Neural-network predictions for real and hypothetical materials.

Calculations on SiO₂–Al₂O₃–ZrO₂–SrO glass (41.9 mol% SiO₂, 16.3 mol% Al₂O₃, 27.9 mol% ZrO₂, 14 mol% SrO) with ML-r2SCAN+rVV10 (remark: a learned potential made the glass) yield a formation energy E_f of -3.3 eV per atom.